Properties predicted by machine learning for real and hypothetical materials (not simulated directly).

Calculations on Sr2Pr3AlMo4P6O30 (space group P-421m) with ML-r2SCAN+U yield a m<sub>h</sub>* of 18.4 m_e.
Calculations on ZnZrN<sub>2</sub> (space group P3m1) with ML-HSE06 with spin-orbit coupling where it matters, averaged at 300 K, over all directions yield a HSE06 mean hole effective mass m<sub>h</sub>* of 0.67 m_e.
With ML-r2SCAN+rVV10, we obtain for C9H5ClN2OS (space group P-1) a m<sub>h</sub>* of 6.2 m_e.
Calculations on Be<sub>15</sub>CoO<sub>16</sub> (space group P2<sub>1</sub>/c) with ML-r2SCAN meta-GGA yield a m<sub>h</sub>* of 20.8 m_e.
With ML-r2SCAN meta-GGA, we obtain for Mg2BeO3 (space group Cmc21) a m<sub>h</sub>* of 2.57 m_e.
Calculations on SrCaMo<sub>2</sub>O<sub>8</sub> (space group Cmce) with ML-r2SCAN+U yield a m<sub>h</sub>* of 4.4 m_e.
Calculations on Cd(OH)Cl (cadmium hydroxychloride) (space group P6<sub>3</sub>mc) with ML-r2SCAN meta-GGA yield a m<sub>h</sub>* of 2.37 m_e.
With ML-r2SCAN+U+rVV10, we obtain for SrUCl<sub>6</sub> (space group R-3) a m<sub>h</sub>* of 23.0 m_e.
With ML-r2SCAN+rVV10, without spin-orbit coupling, averaged at 300 K, over all directions, we obtain for La<sub>2</sub>Ga<sub>2</sub>GeP<sub>2</sub>N<sub>8</sub> (space group Pmn2<sub>1</sub>) a ⟨m<sub>h</sub>*⟩ of 1.59 m_e.
With ML-r2SCAN+rVV10, we obtain for K<sub>12</sub>Ba<sub>8</sub>Hf<sub>4</sub>S<sub>21</sub>O<sub>3</sub> (space group P2) a m<sub>h</sub>* of 4.4 m_e.
With ML-r2SCAN+rVV10, we obtain for KNaIn<sub>4</sub>Sn<sub>2</sub>Br<sub>12</sub> (space group P2/m) a m<sub>h</sub>* of 1.65 m_e.
Calculations on Ba<sub>3</sub>Ga<sub>8</sub>Sn<sub>4</sub>GeO<sub>24</sub> (space group R3) with ML-r2SCAN+U yield a m<sub>h</sub>* of 8.7 m_e.
With ML-r2SCAN meta-GGA, we obtain for Cs<sub>4</sub>O(IrO<sub>2</sub>)<sub>2</sub> (space group Ccce) a m<sub>h</sub>* of 12.7 m_e.
Calculations on AuV<sub>3</sub>(PO<sub>4</sub>)<sub>6</sub> (space group R3) with ML-r2SCAN meta-GGA yield a m<sub>h</sub>* of 11.6 m_e.
Calculations on K<sub>3</sub>Tl<sub>3</sub>Ga<sub>2</sub>S<sub>12</sub> (space group P31m) with ML-r2SCAN+rVV10 yield a m<sub>h</sub>* of 2.63 m_e.
Calculations on BaY<sub>2</sub>PtO<sub>6</sub> (space group P2<sub>1</sub>/c) with ML-r2SCAN meta-GGA yield a m<sub>h</sub>* of 2.83 m_e.